Q: What does ML-r2SCAN give for CaSO3 (P-3, trigonal)?
A: The bulk modulus is 61 GPa.

Q: What does ML-r2SCAN give for Ba6Mg4Al8Ir3Pd3 (Pm, monoclinic)?
A: The bulk modulus is 42.6 GPa.